Calculated results with some random noise added

approximate DFT-HSE06 gives the complex formed by a C-for-O substitution and a N-for-O substitution (C(O)–N(O)) in monoclinic HfO2 (remark: the host may rearrange around C_O–N_O(+5); a level of C_O–N_O may be missing) a trap level E_t − E_v (+5/+3) of 1.51 eV.